Estimates from a network trained on simulations for known or invented materials (not calculations):

With ML-r2SCAN+U, we obtain for Sr16V7WO32 (space group P-1) a single-crystal elastic constant C33 of 250 GPa.